Machine-learning estimates, not calculations

When the W_Ga–O_i center in hexagonal GaN is calculated with estimated hybrid DFT (HSE06) (remark: shallow levels aren't counted), the E_CBM - E(3+/+) is 2.21 eV.
We ran ML-predicted hybrid DFT (HSE06) on the C_O–Vac_Al center in α-Al2O3 (R-3c) (remark: shallow levels aren't counted) and found that its E_CBM - E(3+/+) is 5.79 eV.